Learned estimates of DFT results for real and hypothetical materials.

CaTiF6 (space group R-3) was studied in ML-r2SCAN, where its ion-clamped dielectric constant (r²SCAN) equals 2.15.